Estimated by a model fitted to DFT

- ZB GaAs, Ca on Ga's site next to F on As's site: estimated HSE06 (remark: shallow levels aren't counted) +1/-1 charge-state transition energy above the VBM 0.96 eV
- rutile GeO2, Ba_Ge-H_i pair: estimated HSE06 binding energy of the complex formed via Ba_Ge(-1) + H_i(+1) → Ba_Ge–H_i(0) 1.18 eV
- monoclinic Ga2O3, Sc-on-Ga substitution paired with substitutional Cl on the O site at nearest-neighbour distance: ML-HSE06 defect-pair binding energy for Cl_O(+1) + Sc_Ga(0) → Cl_O–Sc_Ga(+1) -0.13 eV
- monoclinic ZrO2, complex of a nickel atom occupying a zirconium site and a missing oxygen atom: estimated HSE06 binding energy (positive if they attract) (Ni_Zr(0) + v_O(+2) → Ni_Zr–v_O(+2)) 0.9 eV
- bromellite (BeO), C on O's site next to interstitial Cr: estimated HSE06 (remark: shallow levels aren't counted) transition level above valence band (+6/+5) 0.24 eV
- monoclinic HfO2 (P21/c), nearest-neighbour pair of Sr occupying one Hf site and the I-on-O substitution: ML-HSE06 binding energy, neutral complex from neutral partners 5.46 eV
- Si-I, Ni at an interstitial site next to an interstitial Co atom: ML-predicted HSE06 binding energy (positive if they attract) (between neutral defects) 0.18 eV
- crystalline InGaZnO4, with Ga and Zn ordered in rows, In on the O sublattice in the first coordination shell of B on the Ga sublattice: estimated HSE06 binding energy (positive if they attract) (B_Ga(0) + In_O(+1) → B_Ga–In_O(+1)) 1.75 eV
- bixbyite Y2O3, extra, interstitial Y atom beside a Sn atom occupying an Y site: ML-predicted HSE06 defect-pair binding energy for Sn_Y(-1) + Y_i(+1) → Sn_Y–Y_i(0) 2.32 eV
- zinc-blende SiGe, Au at a Si site next to a B_Si substitution, an ordered alloy: ML-estimated HSE06 (remark: shallow levels aren't counted) E(+1/0) − E_VBM 0 eV
- alpha-Ge, Li-on-Ge substitution immediately neighbouring the O interstitial: ML-estimated HSE06 stabilization energy of the pair in Li_Ge(-1) + O_i(0) → Li_Ge–O_i(-1) 1.18 eV
- zinc-blende CdTe (F-43m), In at a site normally held by Cd paired with one Mg atom in place of a host Cd atom at nearest-neighbour distance: ML-estimated HSE06 energy released by the reaction In_Cd(+1) + Mg_Cd(0) → In_Cd–Mg_Cd(+1) 0.04 eV